Read every value below as a machine-learned estimate of what the stated method would give, not as a calculation or measurement. Some random noise has been added.

Entry for one Bi atom in place of a host Se atom immediately neighbouring F at a site normally held by Se in single-layer MoSe₂ (remark: all defects neutral): ML-DFT-HSE06 pair binding energy = 1.3 eV.
ML-DFT-HSE06 | the vacancy–P complex (V$_{Ce}$–P$_{O}$) in ceria (CeO$_2$) | binding energy of the complex (neutral pair from neutral constituents, positive means attraction) | about 5.90 eV
The predicted association energy for neutral pair from neutral constituents (> 0 is attractive) for a Li–N defect pair (LiIn–NO) in monoclinic IGZO (P2/m, an ordered alloy), using ML-DFT-HSE06, is -0.1 eV.
Evaluating the binding energy (positive if they attract) (between neutral defects) for the nickel-silicon pair (NiZn–SiO) in B4 ZnO with ML-DFT-HSE06 gives 4.2 eV.
Turning to the Mg$_{\mathrm{Si}}$–Ru$_{\mathrm{Si}}$ center in 4H-silicon carbide (No. 186), the ML-DFT-HSE06 binding energy of the complex for neutral defects (isolated defects minus complex) amounts to 0.8 eV.
Turning to the complex formed by Fe on the Sn site and a Hf interstitial in tetragonal tin monoxide, the ML-DFT-HSE06 binding energy of the complex (neutral pair from neutral constituents, energy cost of separating the pair) amounts to 1.0 eV.
The ML-DFT-HSE06 prediction for the binding energy (positive if they attract) (between neutral defects) of a nearest-neighbor Zn_Al–Br_N pair in wurtzite aluminium nitride is 5.5 eV.
For substitutional As on the S site in the first coordination shell of an added F atom on top of the layer in single-layer WS₂, the ML-DFT-HSE06 neutral-pair binding energy is 2.2 eV.
Question: For N at an interstitial site next to Pt at an interstitial site in cubic zinc(II) selenide, what is the binding energy for neutral pair from neutral constituents (positive = bound) in ML-DFT-HSE06? Answer: 2.2 eV.
The predicted neutral-pair binding energy for C on the S sublattice next to F at a site normally held by S in single-layer WS₂, using ML-DFT-HSE06, is 1.9 eV.
